Approximate values from a learned model for known or invented materials (not simulated directly).

ML-r²SCAN+rVV10 predicts that a (10-1)-oriented surface of Sc31Sb29O [Cm, no. 8] has a surface energy of 0.8 J/m².
ML-r2SCAN meta-GGA predicts that YZrSc2Ga4Pd8 [Cmc21, no. 36] has a formation energy of -0.9 eV per atom.